Output of a DFT surrogate (not first-principles results):

Within ML-r2SCAN, KCaH3 (Pm-3m) is found to have a Poisson's ratio (μ) of 0.197.

Within ML-r2SCAN+rVV10, Sc2CoSb4 (P-4m2) is found to have a Poisson's ratio (μ) of 0.287.

Tl2LiTbBr6 (R-3m) was studied in ML-r2SCAN+rVV10, where its Poisson's ratio (μ) equals 0.301.

Sr3Au4Al2 (C2/m) was studied in ML-r2SCAN, where its Poisson's ratio (μ) equals 0.341.

Within ML-r2SCAN, CaMg2Si2 (P4/mmm) is found to have a Poisson's ratio (μ) of 0.207.

Within ML-r2SCAN+rVV10, NaCuCl3 (C2/c) is found to have a Poisson's ratio (μ) of 0.314.

Within ML-r2SCAN, NiGe3As8 (I4mm) is found to have a Poisson's ratio (μ) of 0.253.

MgAl9Zn2Ag2 (I4_1md) was studied in ML-r2SCAN, where its Poisson's ratio (μ) equals 0.328.

Ti2Mg4NiAg (Amm2) was studied in ML-r2SCAN, where its Poisson's ratio (μ) equals 0.299.

Within ML-r2SCAN, Ba2Gd2Si2O (I4/mmm) is found to have a Poisson's ratio (μ) of 0.229.

Sc4SnN4 (I4/m) was studied in ML-r2SCAN, where its Poisson's ratio (μ) equals 0.231.

MgMn2As2O8 (Amm2) was studied in ML-r2SCAN+U, where its Poisson's ratio (μ) equals 0.327.

ZrTi2Ge (I-4) was studied in ML-r2SCAN, where its Poisson's ratio (μ) equals 0.273.

Within ML-r2SCAN+rVV10, Cs4HfTi2Se14 (C2/c) is found to have a Poisson's ratio (μ) of 0.291.

Ba2MgAl2As4 (C2/m) was studied in ML-r2SCAN+rVV10, where its Poisson's ratio (μ) equals 0.258.

HgSb2 (P-3m1) was studied in ML-r2SCAN, where its Poisson's ratio (μ) equals 0.281.

Within ML-r2SCAN+rVV10, Y2Te3 (P21/m) is found to have a Poisson's ratio (μ) of 0.273.

Re2Au3C2 (C2/c) was studied in ML-r2SCAN, where its Poisson's ratio (μ) equals 0.353.

SrYCuTe2S (Cmcm) was studied in ML-r2SCAN+rVV10, where its Poisson's ratio (μ) equals 0.244.

Within ML-r2SCAN, ScCu (Cmmm) is found to have a Poisson's ratio (μ) of 0.323.

Within ML-r2SCAN, NaNd6Mn2InO14 (P6_3) is found to have a Poisson's ratio (μ) of 0.312.

BaLi2Ca3Sc5Te10 (Cmce) was studied in ML-r2SCAN+rVV10, where its Poisson's ratio (μ) equals 0.248.

Within ML-r2SCAN, TaMoGa (I4mm) is found to have a Poisson's ratio (μ) of 0.276.

Within ML-r2SCAN, Mg6Ag7 (R-3m) is found to have a Poisson's ratio (μ) of 0.342.

Within ML-r2SCAN+U, SrTb2Sc2O7 (P4_2/mnm) is found to have a Poisson's ratio (μ) of 0.283.

Within ML-r2SCAN+U, Ba2CoAsO6 (I4/m) is found to have a Poisson's ratio (μ) of 0.278.

Y6AgSn2 (P-62m) was studied in ML-r2SCAN, where its Poisson's ratio (μ) equals 0.283.

Within ML-r2SCAN+U, KBaZnCoMoF10 (P2_1/c) is found to have a Poisson's ratio (μ) of 0.321.

Sc6GeSe3S2 (C2/m) was studied in ML-r2SCAN, where its Poisson's ratio (μ) equals 0.236.

Within ML-r2SCAN, InRhSn4 (I4/mcm) is found to have a Poisson's ratio (μ) of 0.336.

Within ML-r2SCAN+rVV10, CaLa2SrAs4 (P2/m) is found to have a Poisson's ratio (μ) of 0.293.

Within ML-r2SCAN, Y3Mg4Ga4 (Immm) is found to have a Poisson's ratio (μ) of 0.204.